ML-r2SCAN+rVV10 predicts that Pm-3m ScAl3(111) on Pa-3 RuTe2(100) (remark: this method failed a lab check) has a work per unit area to separate the interface into two free surfaces of 1.66 J m⁻². ML-r2SCAN meta-GGA predicts that Fe₅Si₂Ni₂Os₅W₂ (space group C222) (remark: without LO-TO splitting) has a highest phonon wavenumber at q = 0 (without LO–TO splitting) of 361 1/cm. ML-DFT-LDA predicts that a neutral Ba vacancy in BaRh2Si (space group Pmmn) (Ba-rich) has an energy of formation of 3.32 eV. ML-r2SCAN meta-GGA gives Y2C on GaN(000-1) an interface energy E_int of -1.21 J m⁻².